compound & space group & functional & remark & result \\
\hline
CdNaBr$_{3}$ (110) & Pm$\bar{3}$m & ML-r²SCAN+rVV10 & - & surface formation energy 0.22 J m⁻² \\
MgMnS$_{3}$ & Pnma & ML-r²SCAN+rVV10 & without LO-TO splitting & top zone-centre optical mode 386 cm^-1 \\
Mo$_{3}$Pb/ZrO$_{2}$ & - & ML-DFT-r2SCAN & a learned potential made the glass & rigid work of separation 0.72 J m⁻² \\
Au$_{2}$Mg$_{7}$Ca$_{9}$Sr$_{8}$ & I4mm & ML-DFT-r2SCAN & - & E$_{form}$ -0.16 eV atom⁻¹ \\